Calculated results with some random noise added

approximate HSE06 gives the N-on-O substitution as a nearest neighbour of Lu on the Hf sublattice in monoclinic HfO2 (remark: the host may rearrange around Lu_Hf–N_O(+5); Lu_Hf–N_O(+5) may not be converged; the host may rearrange around Lu_Hf–N_O(+4)) a transition level above valence band (+5/+4) of 0.08 eV. approximate HSE06 gives a single N atom replacing O and substitutional La on the Hf site side by side in HfZrO4 (space group Pc) (an ordered alloy) (remark: La_Hf–N_O(+4) has rearranged away from the named sites; La_Hf–N_O(+4) may not be converged; the host may rearrange around N_O(+5); N_O(+5) may not be converged) a charge-conserving binding energy for La_Hf(-1) + N_O(+5) → La_Hf–N_O(+4) of 1.1 eV. approximate HSE06 gives one Mg atom in place of a host Al atom and an interstitial H atom on neighbouring sites in sapphire (Al2O3) a binding energy with the Fermi level at the valence band's top of 0.8 eV. approximate r2SCAN gives Si-site Te with an adjacent Si vacancy [+1] in SiC (3C, unpaired electrons: 1) a migration enthalpy (in all three dimensions) of 5.89 eV. approximate r2SCAN predicts that the +3 state of P in interstitial configuration in wurtzite GaN has a migration barrier (within the (0 0 1) plane) of 1.19 eV. approximate HSE06 gives Ge on In's site next to Mg on In's site in bixbyite In2O3 a position of the +1/0 level above the VBM of -0.09 eV. approximate HSE06 gives C at a site normally held by N with substitutional Ti on the Al site as its nearest neighbour in wurtzite AlN (remark: at or just beyond a band edge in HSE06) a transition level for -1/-2 relative to the VBM of 5.81 eV.